Estimated by a model fitted to DFT

| Formula | Symmetry | System | Theory | Migration barrier [eV] |
|---|---|---|---|---|
| W (tungsten) | Im-3m | bromine–vacancy pair moving on the tungsten sublattice, bcc | ML-estimated r²SCAN | 1.97 |
| Ag (silver) | Fm-3m | antimony–vacancy pair moving on the silver sublattice, fcc | estimated r²SCAN | 0.56 |
| Y2O3 | Ia-3 | Co migration by the interstitial mechanism, bixbyite, charge 0 | ML-predicted r²SCAN | 0.76 |
| HfO₂ (hafnium oxide) | Pca2₁ | migration of the palladium interstitial, polar orthorhombic, 2+ charge state | estimated HSE | 2.26 |
| Ga₂O₃ (gallium oxide) | C2/m | migration of the nickel interstitial, β-phase, 3+ charge state | ML-estimated r²SCAN | 0.57 |
| WS₂ (tungsten disulfide) | P6₃/mmc | migration of the tin interstitial, bulk 2H, neutral charge state | surrogate r²SCAN | 1.12 |
| InGaZnO4 | P2/m | P migration by the interstitial mechanism, ordered crystalline, charge +3 | ML-predicted HSE | 1.73 |
| C | Fd-3m | K migration by the vacancy mechanism, diamond-cubic, on C's site, paired with a vacancy of C, charge +1 | ML-estimated r²SCAN | 8.16 |